ML-DFT-r2SCAN gives Ti₄AsN₃ (P6₃/mmc) a predicted band gap E_g of 0.00 eV.

ML-PBE0 gives SrZn2O(TeO3)2 (C2) a predicted band gap E_g of 5.22 eV.

ML-r²SCAN+rVV10 with HSE06 band edges gives a La₂O₂Se(01-11) (P-3m1)/SrAl₄O₇(100) (C2/c) heterostructure a valence band offset (film relative to the substrate) of 2.07 eV.

ML-HSE06+D3 gives Y₄Nd₂Ge₃I₆ (P1) (remark: 4f levels left out) a predicted band gap E_g of 0.34 eV.

ML-r²SCAN+rVV10 gives In₆LiBaB₃S₁₅ (P-1) (remark: without LO-TO splitting) a highest optical phonon frequency at Γ of 862 cm^-1.

ML-DD-RSH-CAM predicts that Rb_Gd in RbGdS₂O₈ (P2/c) (remark: further charges may be stable) has an ε(+/0) − E_v of 2.12 eV.

ML-DFT-r2SCAN gives NiCoBa (P-6m2) an electron-phonon resistivity at 300 K of 35.0 μΩ·cm.

ML-DFT-r2SCAN predicts that Bi₂NdO₄Br (P4/mmm) has a rigidity modulus of 37.6 GPa.

ML-r²SCAN+rVV10 with HSE06 band edges predicts that a HfZrO₄(001) (P2₁) [ferroelectric hafnia (100)]/ThS₂(100) (Pnma) heterostructure has a valence band offset (film relative to the substrate) of -2.46 eV.

ML-r²SCAN+rVV10 predicts that LaPd₃(111) (Pm-3m)/ZnO(10-10) (P6₃mc) (remark: this method failed a lab check) has a work per unit area to separate the interface into two free surfaces of 1.92 J/m^2.

ML-DFT-PBEsol predicts that Re₂Zr₂Y₃C₄ (Pm-3m) has a bulk modulus of 165 GPa.

ML-r²SCAN+U predicts that the (110) surface of Ni3P4O6F6 (I-43m) (from the bulk band edges) has an E_vac − E_VBM of 7.41 eV.

ML-DFT-r2SCAN predicts that TaZr₅C₆ (C2/c) has a formation energy per atom of -0.98 eV per atom.

ML-DFT-HSE06 predicts that Se_Sb in Li₃SbSe₃ (R3c) (remark: further charges may be stable) has an ε(+/0) − E_v of 0.90 eV.

ML-r²SCAN+rVV10 predicts that CaSO₄(100) (Cmcm)/Pd₃P₂S₈(0001) (P-3m1) (remark: this method failed a lab check) has a work per unit area to separate the interface into two free surfaces of 0.17 J/m^2.

ML-r²SCAN, quasi-harmonic to first order predicts that V₂Ca₄O₉ (P-3c1) has a direction-averaged linear expansion coefficient α_L(300 K) computed with the r2SCAN functional of 11.7 ppm/°C.